Machine-learning estimates, not calculations

When WN(10$\bar{1}$2) [P$\bar{6}$m2] grown on ErNiSb(110) [F$\bar{4}$3m] is calculated with estimated r²SCAN+rVV10 (remark: this method failed a lab check: work of separation), the interfacial work of separation is 3.17 J m-2.
When CaF$_{2}$(110) [Fm$\bar{3}$m] grown on LaSeF(10$\bar{1}$0) [P6$_{3}$/mmc] is calculated with estimated r²SCAN+rVV10, the interfacial work of separation is 0.68 J m-2.
We ran estimated r²SCAN+rVV10 on MoSe$_{2}$(0001) [P6$_{3}$/mmc] grown on HfSe$_{2}$(0001) [P$\bar{3}$m1] and found that its interfacial work of separation is 0.29 J m-2.
When Cu(111) [Fm$\bar{3}$m] grown on KYS$_{2}$(10$\bar{1}$4) [R$\bar{3}$m] is calculated with estimated r²SCAN+rVV10 (remark: this method failed a lab check: work of separation), the interfacial work of separation is 0.84 J m-2.